Neural-network predictions for materials that may not exist (not calculations)

[an ML model of a learned potential] amorphous Mg53Si36Al8Ti3 oxide: density = 2.7 g/cm³
[an ML model of a learned potential] amorphous Si–Mg–O–N (27.4 at.% Si, 10.1 at.% Mg, 57.5 at.% O and 5 at.% N): density = 2.5 g/cm³
[an ML model of a learned potential] amorphous As34Se29Te37: density = 4.9 g/cm³
[an ML model of a learned potential] amorphous GeSe (atomic ratio Ge:Se = 41:59): density = 4.4 g/cm³
[an ML model of a learned potential] amorphous Si–Y–Ta–Ti–O (15.5 at.% Si, 8.4 at.% Y, 5.7 at.% Ta, 4.1 at.% Ti and 66.2 at.% O): density = 4.1 g/cm³
[an ML model of a learned potential] amorphous Si53Ti26Y21 oxynitride with 36% N: density = 3.7 g/cm³
[an ML model of a learned potential] amorphous La39Si35Ta26 oxide: density = 5.5 g/cm³
[an ML model of a learned potential] amorphous GeSiSeS (atomic ratio Ge:Si:Se:S = 3:14:34:49): density = 2.6 g/cm³
[an ML model of a learned potential] amorphous Y–Ta–O (22.4 at.% Y, 12.6 at.% Ta and 65 at.% O): density = 6.1 g/cm³
[an ML model of a learned potential] amorphous Si63Sr20La17 oxynitride with 37% N: density = 3.8 g/cm³
[an ML model of a learned potential] amorphous Ga–La–Mg–O (19.3 at.% Ga, 12.6 at.% La, 10.1 at.% Mg and 58 at.% O): density = 4.8 g/cm³
[an ML model of a learned potential] amorphous GaSiTeSe (atomic ratio Ga:Si:Te:Se = 17:41:20:22): density = 4.1 g/cm³
[an ML model of a learned potential] amorphous GaAsTeS (atomic ratio Ga:As:Te:S = 10:44:25:21): density = 4.5 g/cm³
[an ML model of a learned potential] amorphous Sb8Ga9Se83: density = 4.5 g/cm³
[an ML model of a learned potential] amorphous Ti63La17Ta16As4 oxide: density = 5.3 g/cm³
[an ML model of a learned potential] amorphous Sb9Te: density = 5.9 g/cm³
[an ML model of a learned potential] amorphous Si–Y–O–N (25.1 at.% Si, 12.4 at.% Y, 50 at.% O and 12.5 at.% N): density = 3.5 g/cm³
[an ML model of a learned potential] amorphous GeAsS (atomic ratio Ge:As:S = 22:17:61): density = 2.7 g/cm³
[an ML model of a learned potential] amorphous GeSiSe (atomic ratio Ge:Si:Se = 29:7:64): density = 3.8 g/cm³
[an ML model of a learned potential] amorphous SiAsSbSe (atomic ratio Si:As:Sb:Se = 9:26:29:36): density = 4.8 g/cm³
[an ML model of a learned potential] amorphous AsTeSe (atomic ratio As:Te:Se = 9:70:21): density = 5.5 g/cm³
[an ML model of a learned potential] amorphous Al–Si–Ta–O (25.6 at.% Al, 8.1 at.% Si, 3.3 at.% Ta and 63 at.% O): density = 3.3 g/cm³
[an ML model of a learned potential] amorphous Mg–Si–Ti–O (21 at.% Mg, 16.9 at.% Si, 2.4 at.% Ti and 59.7 at.% O): density = 2.7 g/cm³
[an ML model of a learned potential] amorphous Sc–Sr–Ti–O–N (27.4 at.% Sc, 8.4 at.% Sr, 6.3 at.% Ti, 49.2 at.% O and 8.7 at.% N): density = 4.0 g/cm³
[an ML model of a learned potential] amorphous Si60Sr30Sc10 oxide: density = 3.1 g/cm³
[an ML model of a learned potential] amorphous Si–Sc–Sr–Ta–O–N (19.56 at.% Si, 10.56 at.% Sc, 8.22 at.% Sr, 0.78 at.% Ta, 52.35 at.% O and 8.52 at.% N): density = 3.4 g/cm³
[an ML model of a learned potential] amorphous GaGeAsSe (atomic ratio Ga:Ge:As:Se = 12:4:21:63): density = 4.4 g/cm³
[an ML model of a learned potential] amorphous GeSiSbSe (atomic ratio Ge:Si:Sb:Se = 11:11:15:63): density = 4.1 g/cm³
[an ML model of a learned potential] amorphous Si–Sr–O–N (25.6 at.% Si, 15.7 at.% Sr, 42.3 at.% O and 16.4 at.% N): density = 3.4 g/cm³
[an ML model of a learned potential] amorphous As90Ti10 oxide: density = 3.6 g/cm³
[an ML model of a learned potential] amorphous Si–Al–Ta–O (23.2 at.% Si, 7.8 at.% Al, 3.1 at.% Ta and 65.9 at.% O): density = 2.7 g/cm³
[an ML model of a learned potential] amorphous Si–Al–Sc–Y–O–N (17.2 at.% Si, 9.2 at.% Al, 9.2 at.% Sc, 4.4 at.% Y, 42.6 at.% O and 17.4 at.% N): density = 3.3 g/cm³